ML estimates for possibly hypothetical materials

We ran ML-r2SCAN+rVV10 and r2SCAN on Li2CdSnSe2S2 (space group Fmm2) and found that its maximum effective transverse piezoelectric coefficient e31,f is 0.297 C/m².